Sr6Cu2SnSe2S6 [C2]; ML-r²SCAN; ion-clamped dielectric constant (r²SCAN): 6.02
Mg₃Ca deposited on amorphous SiO₂; ML-r²SCAN (remark: a learned potential made the glass; this method failed a lab check); effective work function of the metal on the dielectric: 3.08 eV
CaAu deposited on amorphous ZrO₂; ML-r²SCAN (remark: a learned potential made the glass; this method failed a lab check); effective work function of the metal on the dielectric: 3.57 eV
R-3m Ca2AsI(0001) on P-4m2 CdZnTe2(100) [zincblende (110)]; ML-r2SCAN+rVV10 (remark: this method failed a lab check); ideal work of separation: 0.21 J/m2
YMgNi [P6̄2m, #189], neutral missing Ni atom (VNi), Ni-rich regime; ML-r²SCAN; E_form: 0.69 eV
Tl3ZnI5 [I4/mcm]; ML-HSEsol; predicted band gap: 2.97 eV
CsAlTiO₄ [F4̄3m, #216]; ML-HSE; formation energy from the elements: -2.95 eV per atom
LaBi15W8O48 [P1]; ML-HSE; predicted band gap: 3.51 eV
Fe(110)/LaAlO₃(101̄4) (rhombohedral perovskite structure); ML-r2SCAN+rVV10 with HSE06 band edges; n-SBH: 1.34 eV
Tm2Ge2O7 [C2/m]; ML-r²SCAN; hole effective mass: 3.5 m_0
Fm-3m LiBr(100) on R-3 MgTiO3(0001); ML-r2SCAN+rVV10 with HSE06 band edges; valence band offset ΔE_v (positive if lower in the substrate): 1.14 eV
SrPbCl2F2 [Pm], (110) surface; ML-r2SCAN+rVV10; surface formation energy: 0.51 J/m2